{"formula": "BaCd4Ga2Se4S4", "sg": "Ama2", "xc": "ML-r²SCAN+rVV10", "hole eff. mass [m_e]": 1.11}
{"formula": "SrIn3GaAg2Te3Se5", "sg": "P1", "xc": "ML-r²SCAN+rVV10", "estimated band gap Eg [eV]": 1.23}
{"formula": "SrY2Si2O7Cl2", "sg": "P-1", "case": "Cl vacancy", "xc": "ML-HSE06", "remark": "further charges may be stable", "charge-state transition level (1+/0) referenced to the VBM [eV]": 5.25}
{"formula": "NiN8H12S4", "sg": "P-1", "xc": "ML-r²SCAN+rVV10", "conduction-band effective mass [m_e]": 3.1}
{"formula": "Ti3AlC2/Cd2SeTe(001) contact", "xc": "ML-r2SCAN", "interface energy E_int [J m⁻²]": -1.32}
{"formula": "Ni16Si7PoO32", "sg": "R3m", "xc": "ML-HSE06", "estimated band gap Eg [eV]": 3.52}
{"formula": "Lu3WO6(BO3)", "sg": "P6_3", "xc": "ML-HSE06", "optical dielectric constant": 3.90}
{"formula": "FeTiNbO6", "sg": "P4_2nm", "xc": "ML-r²SCAN+U", "hole eff. mass [m_e]": 1.83}
{"formula": "Ba2ThO5(101)", "sg": "Pnma", "case": "from the bulk band edges", "xc": "ML-r2SCAN", "ionization potential [eV]": 4.48}
{"formula": "largely disordered AgCu on amorphous HfO2 with 2 O/nm² between them", "xc": "ML-r2SCAN", "remark": "a learned potential made the glass", "W_sep (unrelaxed) [J m⁻²]": 2.01}
{"formula": "InSb0.125P0.875/In0.3125Al0.6875As0.375Sb0.625 on GaSb(001)", "xc": "ML-HSE06+SOC", "remark": "this method failed a lab check", "barrier height for electrons going from InSb0.125P0.875 to In0.3125Al0.6875As0.375Sb0.625 [eV]": 0.79}
{"formula": "Ba2Ag3AsO6", "sg": "C2/m", "xc": "ML-HSE06", "estimated band gap Eg [eV]": 2.09}
{"formula": "LaRhAl11", "sg": "C2/m", "xc": "ML-r2SCAN", "ħω_p [eV]": 5.50}
{"formula": "amorphous Ba0.07Sb0.45Te0.48", "xc": "ML-r²SCAN with HSE06's shift", "remark": "a learned potential made the glass; this method failed a lab check", "estimated E_Tauc [eV]": 0.65}
{"formula": "YSn2TaN4", "sg": "P-3m1", "xc": "ML-r²SCAN+rVV10", "formation energy [eV per atom]": -0.74}
{"formula": "Zr2Se", "sg": "I4/mmm", "case": "(001) surface", "xc": "ML-r²SCAN+rVV10", "surface formation energy [J m⁻²]": 0.85}